Q: What does ML-r2SCAN give for Ca3ZnTiWO9 (P63mc) (at 300 K)?
A: The tunnelling percent of conductivity is 34.6.

Q: What does ML-r²SCAN+rVV10 give for Si2Ge2Se5 (#62) (at T = 300 K)?
A: The tunnelling percent of conductivity is 10.0.

Q: What does ML-r2SCAN give for Na2HfF6 (#189) (at T = 300 K)?
A: The tunnelling percent of conductivity is 23.5.

Q: What does ML-r2SCAN give for Zn3CoS4 (#156) (at T = 300 K)?
A: The tunnelling percent of conductivity is 0.8.

Q: What does ML-r2SCAN give for Na2LiAgSe2 (#72) (at T = 300 K)?
A: The tunnelling percent of conductivity is 20.5.

Q: What does ML-r2SCAN give for SrCa2H6 (#71) (at T = 300 K)?
A: The tunnelling percent of conductivity is 2.4.

Task: estimate the ML-r²SCAN+U result for CaMn(AsO4)2 (#147) (at T = 300 K).
Answer: tunnelling percent of conductivity 32.6

Q: What does ML-r2SCAN give for KBeAs (#194) (at T = 300 K)?
A: The tunnelling percent of conductivity is 0.7.

Q: What does ML-r2SCAN give for SrGe(SSe4)2 (#82) (at T = 300 K)?
A: The tunnelling percent of conductivity is 36.6.

Task: estimate the ML-r2SCAN result for KCrTe2 (#166) (at T = 300 K).
Answer: tunnelling percent of conductivity 1.6

Q: What does ML-r2SCAN give for La3FeGaSe7 (#173) (at T = 300 K)?
A: The tunnelling percent of conductivity is 34.7.

Task: estimate the ML-r2SCAN result for Ba3Be3(TeO6)(AsO4)2 (#150) (at T = 300 K).
Answer: tunnelling percent of conductivity 16.7

Q: What does ML-r²SCAN+rVV10 give for SrLaPS (R3m) (at 300 K)?
A: The tunnelling percent of conductivity is 0.7.

Task: estimate the ML-r2SCAN result for MoFeGe (#216) (at T = 300 K).
Answer: tunnelling percent of conductivity 0.3

Task: estimate the ML-r2SCAN result for Ga4Sn3O12 (#1) (at T = 300 K).
Answer: tunnelling percent of conductivity 9.2

Task: estimate the ML-r²SCAN+rVV10 result for MnCd3Hg3Bi4Se13 (#2) (at T = 300 K).
Answer: tunnelling percent of conductivity 32.5

Q: What does ML-r2SCAN give for CaB2Se4 (#66) (at T = 300 K)?
A: The tunnelling percent of conductivity is 3.4.

Task: estimate the ML-r²SCAN+rVV10 result for InSeI (#14) (at T = 300 K).
Answer: tunnelling percent of conductivity 13.4

Task: estimate the ML-r²SCAN+rVV10 result for Sn2S3 (P-31m) (at 300 K).
Answer: tunnelling percent of conductivity 6.5

Q: What does ML-r2SCAN give for BaSrZnWO6 (I-4) (at 300 K)?
A: The tunnelling percent of conductivity is 27.9.

Q: What does ML-r2SCAN give for Sr2PuO4 (Pbam) (at 300 K)?
A: The tunnelling percent of conductivity is 4.2.

Task: estimate the ML-r²SCAN+U result for BaMnTeO6 (#149) (at T = 300 K).
Answer: tunnelling percent of conductivity 1.9

Q: What does ML-r2SCAN give for KBe2PH2 (#63) (at T = 300 K)?
A: The tunnelling percent of conductivity is 4.1.

Q: What does ML-r2SCAN give for BaMgF2 (#4) (at T = 300 K)?
A: The tunnelling percent of conductivity is 7.4.

Q: What does ML-r2SCAN give for Cu3(AsO4)2 (#2) (at T = 300 K)?
A: The tunnelling percent of conductivity is 5.0.

Task: estimate the ML-r2SCAN result for Li2BaMg(NbO4)2 (P-3) (at 300 K).
Answer: tunnelling percent of conductivity 16.6

Task: estimate the ML-r2SCAN result for CaSi2O5 (#59) (at T = 300 K).
Answer: tunnelling percent of conductivity 6.3

Task: estimate the ML-r2SCAN result for Ca3Ta2O8 (C2/c) (at 300 K).
Answer: tunnelling percent of conductivity 31.8

Task: estimate the ML-r²SCAN+rVV10 result for CsTl3Se2 (C2/m) (at 300 K).
Answer: tunnelling percent of conductivity 28.2

Task: estimate the ML-r²SCAN+U result for CoO(OH) (P4/ncc) (at 300 K).
Answer: tunnelling percent of conductivity 0.2

Q: What does ML-r²SCAN+U give for Na3TiCoMo3O9 (#12) (at T = 300 K)?
A: The tunnelling percent of conductivity is 5.8.

Q: What does ML-r²SCAN+rVV10 give for K2NaGaP2 (#72) (at T = 300 K)?
A: The tunnelling percent of conductivity is 5.9.